YB3O6 (yttrium metaborate) [C2] by ML-r²SCAN => hole Fröhlich coupling constant 5.3